Machine-learning estimates, not calculations

crystal  functional  remark  work of separation [J/m²]
Pm-3m LaSn3(100) on P63/mmc PtSn(10-10)  ML-r2SCAN+rVV10  -  1.55
hexagonal NbN(101̄0)/cubic BeSe(100) stack  ML-r2SCAN+rVV10  this method failed a lab check: work of separation  0.9
cubic VN(100)/hexagonal InN(112̄0) stack  ML-r2SCAN+rVV10  this method failed a lab check: work of separation  1.61
ZrSi2-type HfGe₂(001)/tetragonal MoO₂(101) stack  ML-r2SCAN+rVV10  -  2.08
γ′-Cu₃Al(001)/rhombohedral B₆P(011̄2) stack  ML-r2SCAN+rVV10  this method failed a lab check: work of separation  2.91
Pnma PdGe(011) on P-3m1 Ti2O(10-10)  ML-r2SCAN+rVV10  -  3.42
tetragonal TiAl₃(101)/hexagonal Hf(0001) stack  ML-r2SCAN+rVV10  -  3.5
I4/mcm Pt3Ge(112) on Fm-3m Pt(111)  ML-r2SCAN+rVV10  -  3.27
Cmcm TiSi2(021) on P63/mmc Ti2GaN(0001)  ML-r2SCAN+rVV10  -  4.08
cubic CoSi₂(111)/bcc Li(111) stack  ML-r2SCAN+rVV10  -  2.4
monoclinic HfS₃(001)/tetragonal HfO₂(001) stack  ML-r2SCAN+rVV10  -  0.36
cubic ZrIr₃(100)/orthorhombic PdGe(101) stack  ML-r2SCAN+rVV10  -  3.99
TiSi₂(010) [Cmcm]/orthorhombic Ag₂BaSnS₄(001) stack  ML-r2SCAN+rVV10  this method failed a lab check: work of separation  1.71
tetragonal Ti₂N(111)/tetragonal CoPt(001) stack  ML-r2SCAN+rVV10  -  4.82
Cd(0001) on NaCl(001) (rock salt structure)  ML-r2SCAN+rVV10  this method failed a lab check: a work of adhesion's change between two substrates  0.29
hexagonal Ti(101̄1)/CrB-type NiB(010) stack  ML-r2SCAN+rVV10  -  4.33
trigonal BaMg₂Bi₂(0001)/tetragonal CdSnP₂(110) stack  ML-r2SCAN+rVV10  -  0.85
Pnnm PtGe2(101) on P63/mmc Nb2AlC(0001)  ML-r2SCAN+rVV10  -  3.94
β-Ta₂N(0001)/hexagonal Ti(0001) stack  ML-r2SCAN+rVV10  -  5.81
Cu₃Au(111)/TiAl-ended Ti₃AlC(001) interface  ML-r2SCAN+rVV10  this method has passed no lab check, and failed one on pairs that react  2.98
Pm-3m ThTe(111) on Cmcm ScGe2(010)  ML-r2SCAN+rVV10  -  2.75
cubic Fe(111)/trigonal HfTe₂(0001) stack  ML-r2SCAN+rVV10  -  1.81
Fe(110)/tetragonal zirconia-structured ZrO₂(001) interface  ML-r2SCAN+rVV10  this method failed a lab check: a work of adhesion's change between two substrates  1.82
Heusler Co₂FeSi(111)/anti-Ruddlesden–Popper Ca₄Bi₂O(001) stack  ML-r2SCAN+rVV10  this method failed a lab check: work of separation  1.77